Surrogate-model predictions

{"formula": "film of bcc Nb(110) on orthorhombic YAlO3(100)", "xc": "ML-estimated r2SCAN+rVV10", "remark": "this method failed a lab check: work of separation", "work of separation (WoS) [J m⁻²]": 1.95}
{"formula": "Pa-3 PtP2(100) on P-43m Cu3VSe4(100)", "xc": "ML-estimated r2SCAN+rVV10", "work of separation (WoS) [J m⁻²]": 0.97}
{"formula": "P6/mmm NbB2(0001) on Pm-3m VRh3(111)", "xc": "ML-estimated r2SCAN+rVV10", "work of separation (WoS) [J m⁻²]": 5.55}
{"formula": "Ti(0001) on TaSi2(10−11) (C40 structure)", "xc": "ML-estimated r2SCAN+rVV10", "remark": "this method has passed no lab check, and failed one on pairs that react", "interfacial cleavage energy [J m⁻²]": 4.3}
{"formula": "R-3m CdCl2(0001) on P3m1 CuScS2(11-20)", "xc": "ML-estimated r2SCAN+rVV10", "work of separation (WoS) [J m⁻²]": 0.31}
{"formula": "film of orthorhombic LaYO3(001) on tetragonal AlInAs2(112) [zincblende (110)]", "xc": "ML-estimated r2SCAN+rVV10", "work of separation (WoS) [J m⁻²]": 1.52}
{"formula": "film of A15 Nb3Au(100) on C15 ZrW2(100)", "xc": "ML-estimated r2SCAN+rVV10", "work of separation (WoS) [J m⁻²]": 5.93}
{"formula": "film of cubic CdF2(111) on cubic RuSi(100)", "xc": "ML-estimated r2SCAN+rVV10", "work of separation (WoS) [J m⁻²]": 1.12}
{"formula": "P-3m1 HfSe2(0001) on R3m MoS2(0001)", "xc": "ML-estimated r2SCAN+rVV10", "work of separation (WoS) [J m⁻²]": 0.28}
{"formula": "Zn(0001) on Pb-ended PbTiO3(100) (tetragonal perovskite structure)", "xc": "ML-estimated r2SCAN+rVV10", "remark": "this method failed a lab check: a work of adhesion's change between two substrates", "interfacial cleavage energy [J m⁻²]": 0.5}
{"formula": "film of rhombohedral LiPb(11-20) on α-MoB(001)", "xc": "ML-estimated r2SCAN+rVV10", "work of separation (WoS) [J m⁻²]": 1.88}
{"formula": "Ba(110) on WSi-ended W5Si3(110) (W5Si3 structure)", "xc": "ML-estimated r2SCAN+rVV10", "remark": "this method has passed no lab check, and failed one on pairs that react", "interfacial cleavage energy [J m⁻²]": 2.08}
{"formula": "P4/mmm CuAu(101) on P63/mmc Li3As(10-11)", "xc": "ML-estimated r2SCAN+rVV10", "remark": "this method failed a lab check: work of separation", "work of separation (WoS) [J m⁻²]": 1.32}
{"formula": "film of orthorhombic Co2Si(101) on fcc Co(100)", "xc": "ML-estimated r2SCAN+rVV10", "work of separation (WoS) [J m⁻²]": 4.51}
{"formula": "Ba(110) on top of orthorhombic perovskite-type CaSnO3(001)", "xc": "ML-estimated r2SCAN+rVV10", "remark": "this method failed a lab check: a work of adhesion's change between two substrates", "interfacial cleavage energy [J m⁻²]": 2.49}
{"formula": "film of monoclinic TiS3(001) on perovskite NdScO3(001)", "xc": "ML-estimated r2SCAN+rVV10", "work of separation (WoS) [J m⁻²]": 0.68}